These calculated values have been blurred a little, so none is exact

monoclinic HfO2 [P21/c], W on Hf's site next to interstitial H by approximate HSE → ε(+1/0) − E_v 4.04 eV